| Formula | Symmetry | Case | Functional | Remark | Result |
|---|---|---|---|---|---|
| LaCaCu10 | Pmmm | - | ML-r²SCAN | - | bulk modulus 104 GPa |
| V₂NiC | R-3m, No. 166 | - | ML-r²SCAN | - | bulk modulus 228 GPa |
| CeGdCu₂O₂Te₂ | P4mm, No. 99 | - | ML-HSE06 | - | predicted band gap 2.32 eV |
| zinc ferrite (ZnFe₂O₄) | P4₁22, No. 91 | neutral V_O, in the oxygen-rich limit | ML-r²SCAN+U | - | formation energy 4.09 eV |
| ordered Ce₄Sn₁.₅Ge₁.₅Te | P2/m, No. 10 | - | ML-r²SCAN+rVV10 | - | predicted band gap 0.00 eV |
| Ga3Zr on amorphous Al2O3 | - | - | ML-r²SCAN | a learned potential made the glass | unrelaxed work of separation 0.84 J/m² |
| Ba₃NaCr₂Si₂₄ | Pm-3n, No. 223 | - | ML-r²SCAN | - | plasma frequency 1.79 eV |
| TiTa₂O₇(011) | Ima2, No. 46 | from the bulk band edges | ML-r²SCAN | - | ionization potential 8.15 eV |
| ordered Zr₀.₅Ti₀.₅Cr₂ | P-3m1, No. 164 | - | ML-GGA-PBEsol | - | bulk modulus 208 GPa |
| β-AlInₓGa₁₋ₓO₃ (x = 0.25)/β-AlGaO₃ heterojunction, strained to β-Al₀.₇₅In₀.₅Ga₀.₇₅O₃ (010) | - | - | an ML model of a dielectric-dependent hybrid + SOC | this method failed a lab check | electron barrier from the first layer into the second 0.41 eV |
| amorphous iron-gallium-boron (58 at.% Fe, 19 at.% Ga and 23 at.% B) | - | - | ML-r²SCAN | a learned potential made the glass; the modulus is about 15% above a fully relaxed glass's | Young's modulus 153 GPa |
| Pt5GeGa | P4/mmm | (112) surface | ML-r²SCAN | - | work function 5.21 eV |
| Lu₃In₂O₅Cl₅ | P2₁/m, No. 11 | - | ML-PBE0 | - | predicted band gap 5.08 eV |
| La3MgAl6Ag2Pt3 | I4/mmm | - | ML-r²SCAN, quasi-harmonic to first order | - | mean linear thermal expansion at 300 K by r2SCAN 11.6 10⁻⁶/K |
| Ti₅Si₂Bi | P-6m2, No. 187 | - | ML-r²SCAN | - | shear modulus 75 GPa |
| CsLiTlH₃S₂O₉ | R3c, No. 161 | - | ML-r²SCAN, quasi-harmonic to first order | - | mean linear thermal expansion at 300 K by r2SCAN 23.7 10⁻⁶/K |
| Ag₂HfGeO₅(001) | P4/nmm, No. 129 | from the bulk band edges | ML-HSE06 | - | ionization potential 5.80 eV |
| film of Tl on ZnSe(001) | - | - | ML-r²SCAN | - | interface energy 0.21 J/m² |
| RaMnOsO₆ | C2, No. 5 | - | ML-r²SCAN+U | - | formation energy -1.92 eV per atom |
| P6₃/mmc CuScO₂(10-10) on I4₁/amd NbBO₄(100) | - | - | ML-r²SCAN+rVV10 with HSE06 band edges | - | valence offset (film less substrate) 2.13 eV |
| Ni(111) on Ti₂N(111) | - | - | ML-r²SCAN+rVV10 | this method failed a lab check | work of separation 3.71 J/m² |
| P21/c HfO2(11-1) on Fm-3m LiH(100) | - | - | ML-r²SCAN+rVV10 with HSE06 band edges | - | valence offset (film less substrate) -1.81 eV |
| aluminum nitride (AlN) | P6₃mc, No. 186 | vanadium at the Al position | ML-DD-RSH-CAM | further charges may be stable | transition level above valence band (0/-1) 4.83 eV |
| melt-quenched amorphous Hf-Te-Nb-O (cation ratio Hf:Te:Nb = 55:37:8) | - | - | ML-r²SCAN | a learned potential made the glass | static dielectric constant 17.8 |